{"formula": "Ru₃Al/HfO₂ stack, interfacial oxygen 2 nm⁻²", "xc": "ML-r²SCAN", "remark": "a learned potential made the glass; this method failed a lab check", "effective workfunction Φ_eff [eV]": 4.45}
{"formula": "solid solution of tungsten in platinum at a temperature of 600 K", "xc": "ML-r²SCAN", "segregation free energy at grain boundaries (ΔF_seg) [eV]": -0.03}
{"formula": "ScGeTaO6", "sg": "P42nm", "case": "Sc and Ta on each other's sites, charge: 0", "xc": "ML-r²SCAN", "formation energy of a close antisite pair [eV]": 0.28}
{"formula": "SnMn", "sg": "P4/nmm", "case": "(110)-oriented surface", "xc": "ML-r²SCAN", "work function [eV]": 4.26}
{"formula": "Zn0.3125Mg0.6875S0.9375Te0.0625/GaAs on AlAs0.25P0.75(001)", "xc": "ML-HSE06 + SOC", "remark": "this method failed a lab check", "valence band lineup (Zn₀.₃₁₂₅Mg₀.₆₈₇₅S₀.₉₃₇₅Te₀.₀₆₂₅ measured from GaAs) [eV]": -1.67}
{"formula": "β-Al0.5In0.5GaO3/β-Al0.5In0.25Ga1.25O3 on β-Al0.25In0.5Ga1.25O3(010)", "xc": "an ML model of a dielectric-dependent hybrid + SOC", "remark": "this method failed a lab check", "conduction band lineup (β-Al₀.₅In₀.₂₅Ga₁.₂₅O₃ measured from β-Al₀.₅In₀.₅GaO₃) [eV]": 0.24}
{"formula": "AlPd₆Fe", "sg": "P4/mmm", "case": "(111)-oriented surface", "xc": "ML-RPBE", "hydrogen adsorption energy calculated with the RPBE functional [eV]": -0.37}
{"formula": "YPSe₃Te", "sg": "P1̄", "case": "Yᵢ, in the growth environment that most promotes this defect", "xc": "ML-r2SCAN+rVV10 with HSE06 band edges", "remark": "further charges may be stable", "E_form (E_F at midgap) [eV]": 2.55}
{"formula": "C₂₁H₁₅TiO₈", "sg": "P1", "xc": "ML-r2SCAN+rVV10", "average electron effective mass [m_0]": 11.6}
{"formula": "amorphous silicon boron oxynitride (Si₀.₇₈B₀.₂₂O₁.₅₄₄N₀.₂₃₁)", "xc": "ML-r2SCAN+rVV10", "remark": "a learned potential made the glass", "energy of formation [eV/atom]": -2.58}
{"formula": "Ge11SiN16", "sg": "Pm", "xc": "ML-r²SCAN", "E_f [eV/atom]": -0.22}
{"formula": "CoCaSi₂O₆", "sg": "Pm", "xc": "ML-r2SCAN+U", "effective mass of holes [m_0]": 17.7}
{"formula": "AgSc₄Ge₃", "sg": "R3̄m", "case": "neutral v_Sc, Sc-rich", "xc": "ML-r²SCAN", "ΔE_f [eV]": 1.94}
{"formula": "PdIrTi", "sg": "Pm3̄m", "xc": "ML-r²SCAN", "bulk modulus K [GPa]": 233}
{"formula": "Cd₂TeSe", "sg": "R3m", "xc": "ML-r2SCAN+rVV10", "average lattice thermal conductivity κ_L at 300 K without isotope scattering (Boltzmann transport equation, r2SCAN) [W/m·K]": 3.6}
{"formula": "Zn0.6875Cd0.3125Se/Zn0.75Mg0.25Se0.9375Te0.0625 on Al0.8125Ga0.1875Sb(001)", "xc": "ML-HSE06 + SOC", "remark": "this method failed a lab check", "valence band lineup (Zn₀.₆₈₇₅Cd₀.₃₁₂₅Se measured from Zn₀.₇₅Mg₀.₂₅Se₀.₉₃₇₅Te₀.₀₆₂₅) [eV]": 0.04}
{"formula": "amorphous SiO₂/HfO₂ stack with an oxide layer whose cations are 75% strontium and 25% sodium", "xc": "ML-r²SCAN", "remark": "a learned potential made the glass; this method failed a lab check; the HfO2 is largely crystalline", "ΔVt [V]": -1.323}
{"formula": "Hf3Ni on amorphous ZrO2 with 4.5 O/nm² between them", "xc": "ML-r²SCAN", "remark": "a learned potential made the glass; this method failed a lab check", "effective workfunction Φ_eff [eV]": 3.58}
{"formula": "Ag₃LiO₂", "sg": "Ibam", "case": "(321)-oriented surface", "xc": "ML-r²SCAN", "surface energy σ [J/m^2]": 0.83}
{"formula": "amorphous Zn25Si7Te68", "xc": "ML-r2SCAN+rVV10", "remark": "a learned potential made the glass", "density [g/cm³]": 5.24}
{"formula": "In₂MgO₄", "sg": "Fd3̄m", "case": "evaluated at temperature T = 300 K", "xc": "ML-r²SCAN", "lattice thermal conductivity κ_pure of isotopically pure material [W/m·K]": 23.6}
{"formula": "crystalline Be on amorphous ZrO2 with 2 O/nm² between them", "xc": "ML-r²SCAN", "remark": "a learned potential made the glass; this method failed a lab check", "effective workfunction Φ_eff [eV]": 3.75}
{"formula": "ZnS0.3125Se0.6875/In0.0625Ga0.9375As on Si0.8125Ge0.1875(001)", "xc": "ML-HSE06 + SOC", "remark": "this method failed a lab check", "conduction band lineup (In₀.₀₆₂₅Ga₀.₉₃₇₅As measured from ZnS₀.₃₁₂₅Se₀.₆₈₇₅) [eV]": -0.10}
{"formula": "zinc-blende BeO", "xc": "ML-r2SCAN, quasi-harmonic to first order", "r2SCAN-calculated average linear thermal expansivity at T = 300 K [×10⁻⁶ K⁻¹]": 4.8}
{"formula": "C₃Ga₃Al", "sg": "Cmcm", "xc": "ML-r²SCAN", "bulk modulus K [GPa]": 150}
{"formula": "Li5Al10Nb3V2N20", "sg": "P21", "case": "(10-3) surface", "xc": "ML-r²SCAN", "ionization potential (IP) [eV]": 4.64}
{"formula": "Al₄ZnY", "sg": "Cmcm", "case": "(041)-oriented surface", "xc": "ML-r²SCAN", "surface energy σ [J/m^2]": 1.05}
{"formula": "BaIr/SiO₂ stack", "xc": "ML-r²SCAN", "remark": "a learned potential made the glass", "unrelaxed W_sep [J/m^2]": 1.88}
{"formula": "HfYbSi", "sg": "P6̄2m", "xc": "ML-r²SCAN", "estimated energy gap [eV]": 0.00}
{"formula": "Mo₃Lu₂O₁₂", "sg": "C2/c", "case": "(023)-oriented surface", "xc": "ML-r²SCAN", "surface energy σ [J/m^2]": 0.59}
{"formula": "a-Ge₀.₅₁Se₀.₃₈Ga₀.₁₁", "xc": "ML-r2SCAN+D3", "remark": "a learned potential made the glass", "ΔE_f [eV/atom]": -0.16}
{"formula": "CaGeP₂", "sg": "I4̄2d", "case": "(101)-oriented surface, from the bulk band edges", "xc": "ML-r²SCAN", "ionization potential (IP) [eV]": 3.75}